ML estimates for real and hypothetical materials (not calculations).

Within ML-r2SCAN meta-GGA, a crystalline Ta3ZrN4/amorphous Al2O3 stack, with 4.5 interfacial O atoms per nm² (remark: a learned potential made the glass) is found to have a unrelaxed work of separation of 4.15 J/m².

Within ML-r2SCAN meta-GGA, NbS on a ZnSe(110) substrate is found to have an interface energy of 0.18 J/m².

the Ce(001)/baddeleyite-structured HfO2(111) interface was studied in ML-r2SCAN+rVV10 (remark: this method failed a lab check), where its work of separation equals 1.68 J/m².

Within ML-r2SCAN meta-GGA, tetragonal Pt8In2As in P4/mmm is found to have a shear modulus of 67 GPa.

Within an ML model of a dielectric-dependent hybrid with spin–orbit coupling, the β-Ga1.75In0.25O3/β-Al1.25In0.25Ga0.5O3 heterojunction on a (−201) β-Al1.5Ga0.5O3 substrate (remark: this method failed a lab check) is found to have an electron barrier from the first layer into the second of 0.87 eV.

Within ML-r2SCAN meta-GGA, apatite-type Ba10(PO4)6S is found to have an electronic permittivity of 3.02.

Within ML-GW (G0W0@r2SCAN), Cs2ZnGeTeS3 in Cm is found to have an estimated band gap of 3.38 eV.

Within an ML model of the study of a defect (r2SCAN, against HSE06's band edges), interstitial H in Be2TeSe in I-42d (remark: further charges may be stable) is found to have a defect's formation energy in mid-gap, under the growth that favours it of 2.05 eV.

monoclinic ScAs3S6(1 0 1) surface in P21/m was studied in ML-r2SCAN+rVV10, where its ionization potential equals 5.50 eV.

Within ML-r2SCAN meta-GGA, Sc3Ta2Ti3W6C10 in P-3m1 is found to have an estimated band gap of 0.00 eV.

Sr4Mg3BeTe8 in C2 was studied in ML-r2SCAN meta-GGA (remark: without LO-TO splitting), where its top optical phonon equals 375 cm⁻¹.

Within ML-r2SCAN with HSE06's shift, amorphous Si66Fe34 oxynitride with 32% N (remark: a learned potential made the glass; this method failed a lab check) is found to have an estimated Tauc gap of 4.00 eV.